Approximate values from a learned model (not simulated directly):

Within ML-r2SCAN+rVV10, 1L Sb2Te3/Ta2Se is found to have a rigid work of separation of 0.31 J m⁻².